Estimated by a model fitted to DFT

We ran ML-estimated r2SCAN+rVV10 on trigonal PtSe₂(0001)/fluorite-type PtIn₂(111) and found that its work of separation per unit area is 0.72 J m-2.